Estimates for ideal, clean interfaces

Compound, Method, Remark, Ideal work of separation [J/m^2]
cubic Au(100) grown on tetragonal IrO₂(110), surrogate r2SCAN+rVV10, -, 1.67
cubic FeS₂(100) grown on cubic BaF₂(111), surrogate r2SCAN+rVV10, -, 0.57
film of Pt(001) on Si-terminated V₃Si(111), surrogate r2SCAN+rVV10, "this method has passed no lab check, and failed one on pairs that react", 5.34
cubic Fe₃O₄(100) grown on tetragonal LaCuOS(102), surrogate r2SCAN+rVV10, this method failed a lab check: work of separation, 1.3
monoclinic Pd₇Se₂(001) grown on hexagonal RhTe(10-10), surrogate r2SCAN+rVV10, -, 1.61
cubic Li₂Te(111) grown on tetragonal K₂PdCl₄(111), surrogate r2SCAN+rVV10, -, 0.3
hexagonal MoC(10-10) grown on cubic NaBr(110), surrogate r2SCAN+rVV10, this method failed a lab check: work of separation, 0.45
cubic LuMg(111) grown on rhombohedral Ni₃C(01-12), surrogate r2SCAN+rVV10, -, 4.48
tetragonal IrO₂(110) grown on monoclinic HfSe₃(001), surrogate r2SCAN+rVV10, this method failed a lab check: work of separation, 0.7
cubic Nb₃Sn(100) grown on cubic Si(110), surrogate r2SCAN+rVV10, this method failed a lab check: work of separation, 3.26
cubic BN(110) grown on tetragonal CuAlS₂(110), surrogate r2SCAN+rVV10, -, 1.13
orthorhombic PbBr₂(001) grown on cubic GaAs(111)A, surrogate r2SCAN+rVV10, -, 0.35
hexagonal MoSe₂(0001) grown on orthorhombic Ge₂ON₂(100), surrogate r2SCAN+rVV10, -, 0.44
cubic C(100) grown on monoclinic TiS₃(001), surrogate r2SCAN+rVV10, -, 1.02
monoclinic TaSe₃(001) grown on cubic InTe(110), surrogate r2SCAN+rVV10, -, 0.52
rhombohedral PdCoO₂(01-12) grown on hexagonal Sr(10-11), surrogate r2SCAN+rVV10, -, 2.3